These calculated values have been blurred a little, so none is exact

Formula	Symmetry	System	Theory	(0/+1) CTL below the CBM [eV]
BN	#216	complex of a S-for-N substitution and a Si-for-B substitution	approximate HSE06	1.07